Estimates, from a fitted model

# ML-estimated C12 [GPa]; ML-estimated Debye temperature [K]
Cr0.7Mn0.3 = 58 509
InP$_{0.8}$Ir$_{0.2}$ = 60 256
SnNi$_2$ = 129 309
CrCoAg = 89 334
Cl4NiSn = 17.9 196
Mo$_3$Sb$_{5.15}$Te$_{1.85}$ (Im$\bar{3}$m, No. 229) = 73 286
Cu$_2$LuB$_2$N = 110 398
In$_2$Mn$_3$Dy$_3$Si = 34.3 269